Estimated by a model fitted to DFT

Crystal; Theory; Remark; Result
hexagonal ScB2(11-20) deposited on tetragonal TiAl3(112); surrogate r2SCAN+rVV10; -; ideal work of separation (W_sep) 3.4 J m⁻²
cubic Cr(111) deposited on trigonal Sb2Te(0001); surrogate r2SCAN+rVV10; -; ideal work of separation (W_sep) 2.4 J m⁻²
orthorhombic YCuS2(001) deposited on tetragonal AgAuF4(112); surrogate r2SCAN+rVV10; -; ideal work of separation (W_sep) 0.7 J m⁻²
cubic NbN(100) deposited on cubic Ta(100); surrogate r2SCAN+rVV10; -; ideal work of separation (W_sep) 2.9 J m⁻²
P-6m2 WC(10-10) on C2/m Al2O3(100); surrogate r2SCAN+rVV10; this method failed a lab check: work of separation; ideal work of separation (W_sep) 1 J m⁻²
cubic LaMg(110) deposited on orthorhombic Sr2Nb2O7(010); surrogate r2SCAN+rVV10; this method failed a lab check: work of separation; ideal work of separation (W_sep) 2.3 J m⁻²
orthorhombic PtSi(100) deposited on orthorhombic ScGe2(010); surrogate r2SCAN+rVV10; -; ideal work of separation (W_sep) 2.9 J m⁻²
C2/m Hf2Te(100) on Fd-3m Lu2Sn2O7(110); surrogate r2SCAN+rVV10; this method failed a lab check: work of separation; ideal work of separation (W_sep) 2.7 J m⁻²
cubic RbCaF3(100) deposited on hexagonal BeO(11-20); surrogate r2SCAN+rVV10; -; ideal work of separation (W_sep) 1.2 J m⁻²
Mo(110) coating on TiAl-terminated antiperovskite-structured Ti3AlC(001); surrogate r2SCAN+rVV10; this method has passed no lab check, and failed one on pairs that react; separation work 3.9 J m⁻²
cubic CaS(100) deposited on monoclinic NdB3O6(10-1); surrogate r2SCAN+rVV10; -; ideal work of separation (W_sep) 0.6 J m⁻²
P63/mmc Os(10-10) on Pca21 CoAsS(010); surrogate r2SCAN+rVV10; this method failed a lab check: work of separation; ideal work of separation (W_sep) 2.6 J m⁻²
rhombohedral NiS(11-20) deposited on TaN(11-20) (P-62m); surrogate r2SCAN+rVV10; -; ideal work of separation (W_sep) 0.8 J m⁻²
Pnma PtGe(001) on R-3m Sb(0001); surrogate r2SCAN+rVV10; -; ideal work of separation (W_sep) 0.8 J m⁻²
tetragonal Hf2Ge(112) deposited on cubic SiC2N4(111); surrogate r2SCAN+rVV10; this method failed a lab check: work of separation; ideal work of separation (W_sep) 1.8 J m⁻²
orthorhombic AlGaN2(010) [wurtzite (10-10)] deposited on tetragonal MgH2(110); surrogate r2SCAN+rVV10; -; ideal work of separation (W_sep) 1.6 J m⁻²
trigonal CaZn2As2(10-11) deposited on monoclinic BiVO4(11-1); surrogate r2SCAN+rVV10; -; ideal work of separation (W_sep) 0.7 J m⁻²
hexagonal Tc(10-10) deposited on hexagonal AlN(11-20); surrogate r2SCAN+rVV10; this method failed a lab check: work of separation; ideal work of separation (W_sep) 2.5 J m⁻²
hexagonal Mo2GaC(0001) deposited on trigonal La2O2Se(0001); surrogate r2SCAN+rVV10; this method failed a lab check: work of separation; ideal work of separation (W_sep) 1.8 J m⁻²
P6/mmm TiB2(0001) on P-3m1 ZrTe2(0001); surrogate r2SCAN+rVV10; -; ideal work of separation (W_sep) 2.1 J m⁻²
tetragonal GeO2(110) deposited on monoclinic Lu2Si2O7(110); surrogate r2SCAN+rVV10; -; ideal work of separation (W_sep) 0.9 J m⁻²
cubic Al(100) deposited on cubic Au(110); surrogate r2SCAN+rVV10; -; ideal work of separation (W_sep) 2.8 J m⁻²
tetragonal BiOI(001) deposited on tetragonal LaCuOSe(101); surrogate r2SCAN+rVV10; -; ideal work of separation (W_sep) 0.4 J m⁻²
trigonal CaCd2Sb2(0001) deposited on cubic SiC2N4(111); surrogate r2SCAN+rVV10; -; ideal work of separation (W_sep) 0.9 J m⁻²